About these data: all values are estimated by a machine-learned model of the named method and are neither calculated nor measured. Some random noise has been added.

The surrogate DFT-HSE06 value of the binding energy (positive if they attract) (between neutral defects) for a pair made of a vanadium-on-germanium substitution and interstitial zirconium in zinc blende Si₀.₅Ge₀.₅ (F4̄3m, chemically ordered alloy) is 1.7 eV.
Surrogate DFT-r2SCAN interfacial segregation energy for interstitial Mo at the silicon(100) face beneath a layer of V$_{3}$B$_{2}$ (relaxed from COD 1510850) (remark: an idealized interface): -2.1 eV.
The value we adopt for the surrogate DFT-HSE06 binding energy (positive if they attract) (between neutral defects) of the boron-nickel pair (B_{i}–Ni_{W}) in tungstenite (tungsten(IV) sulfide) (P6_3/mmc, hexagonal) is 3.4 eV.
This section concerns a W–S defect pair (Wᵢ–Sᵢ) in tetragonal hafnium orthosilicate (I4₁/amd), whose binding energy Eb (neutral defects, positive = bound) in surrogate DFT-HSE06 is 5.6 eV.
Note that the surrogate DFT-HSE06 association energy (> 0 is attractive) for neutral defects for Sr on Hf's site next to interstitial H in HfO2 (Pca21) is about 5.4 eV.
Modelling substitutional S on the Si site at the boundary between silicon(100) and a film of a-Mg$_{0.8}$Al$_{0.2}$O$_{1.1}$ (remark: an idealized interface; a learned potential made the glass) with surrogate DFT-r2SCAN, one finds that the segregation energy (energy change on moving the dopant from inside the semiconductor to its most stable interface site) is -1.11 eV.
The surrogate DFT-HSE06 prediction for the binding energy of the complex for neutral pair from neutral constituents (isolated defects minus complex) of the antimony–nitrogen complex (Sb_Ge–N_Ge) in zinc blende SiGe (long-range-ordered alloy) is 0.44 eV.
